Estimates for ideal, clean interfaces

tetragonal Hf2Si (001) on top of tetragonal NbPd3 (101) was studied in ML-estimated r²SCAN+rVV10, where its work of separation equals 4.34 J/m².
oP10-CrB4 (100) on top of cubic ScPt (110) was studied in ML-estimated r²SCAN+rVV10, where its work of separation equals 3.86 J/m².
Within ML-estimated r²SCAN+rVV10, fcc Al (111) on top of trigonal MgAl2C2 (0001) (remark: this method failed a lab check: work of separation) is found to have a work of separation of 1.34 J/m².
monoclinic TaSb2 (10-1) on top of rhombohedral Bi4Se3 (0001) was studied in ML-estimated r²SCAN+rVV10, where its work of separation equals 0.46 J/m².
cubic Fe (110) on top of monoclinic Ir4Si5 (001) was studied in ML-estimated r²SCAN+rVV10, where its work of separation equals 3.87 J/m².
R-3m NaYS2(10-14) on F-43m AlP(110) was studied in ML-estimated r²SCAN+rVV10, where its work of separation equals 0.79 J/m².
Within ML-estimated r²SCAN+rVV10, cubic TiC (100) on top of monoclinic InTaO4 (11-1) (remark: this method failed a lab check: work of separation) is found to have a work of separation of 1.24 J/m².
Within ML-estimated r²SCAN+rVV10, tetragonal Ti3Ge (110) on top of rhombohedral BaSnF6 (10-10) (remark: this method failed a lab check: work of separation) is found to have a work of separation of 1.92 J/m².
Within ML-estimated r²SCAN+rVV10, cubic Mo3Ge (100) on top of tetragonal Zr3Ge (100) is found to have a work of separation of 4.03 J/m².
Within ML-estimated r²SCAN+rVV10, Pm-3m ThRh3(111) on Pnma LaYO3(110) (remark: this method failed a lab check: work of separation) is found to have a work of separation of 2.04 J/m².
Pm-3m ZrRu(100) on P21/c Ca3WO6(010) was studied in ML-estimated r²SCAN+rVV10 (remark: this method failed a lab check: work of separation), where its work of separation equals 2.7 J/m².
Ni(001) on MoN(10−11) (δ-MoN structure) was studied in ML-estimated r²SCAN+rVV10 (remark: this method has passed no lab check, and failed one on pairs that react), where its work of separation equals 3.77 J/m².
Within ML-estimated r²SCAN+rVV10, P-6m2 ZrTe(10-11) on Cmc21 Ge2ON2(110) (remark: this method failed a lab check: work of separation) is found to have a work of separation of 2.69 J/m².
monoclinic Pt3Si (10-1) on top of hexagonal Ti (0001) was studied in ML-estimated r²SCAN+rVV10, where its work of separation equals 5.15 J/m².
cubic TiNiSn (110) on top of cubic PbSe (100) was studied in ML-estimated r²SCAN+rVV10, where its work of separation equals 1.64 J/m².
Within ML-estimated r²SCAN+rVV10, β-W (100) on top of hexagonal WB2 (0001) is found to have a work of separation of 6.47 J/m².